Predictions of a model fitted to DFT for known or invented materials (not calculations)

Q: What does ML-HSE06 hybrid DFT give for hexagonal Sr2Ac4ZrTi5O20 in P63?
A: The estimated VBM–CBM gap is 4.25 eV.

Task: estimate the ML-r2SCAN+rVV10 with HSE06 band edges result for the RhTe2–ML PtTe2 interface (remark: this method failed a lab check).
Answer: electron injection barrier 0.74 eV

Q: What does ML-r2SCAN meta-GGA give for amorphous Ir0.7Co0.2Ta0.1 alloy (remark: a learned potential made the glass; the modulus is about 15% above a fully relaxed glass's)?
A: The E-modulus is 181 GPa.

Q: What does ML-r2SCAN+rVV10 give for Rb4Mg2Te2I2O7 in Cc?
A: The ΔHf is -1.73 eV atom⁻¹.

Q: What does ML-r2SCAN meta-GGA give for the crystalline MoTi/amorphous HfSiO4 interface (remark: a learned potential made the glass)?
A: The rigid work of separation is 2.78 J/m^2.

Q: What does ML-r2SCAN meta-GGA give for the (001) facet of orthorhombic Co2SnO4 (cobalt tin oxide) in Imma?
A: The ionization energy is 5.05 eV.

Q: What does ML-r2SCAN meta-GGA give for monoclinic Ra2AuRhO6 (radium gold rhodium oxide) in C2/m?
A: The effective mass of a hole (m*h) is 4.8 m_e.

Q: What does ML-r2SCAN+rVV10 give for a-Na2O-SiO2-ZrO2-B2O3 (32.3 mol% ZrO2, 25.8 mol% Na2O and 3.2 mol% B2O3, balance SiO2) (remark: a learned potential made the glass)?
A: The E-modulus is 63 GPa.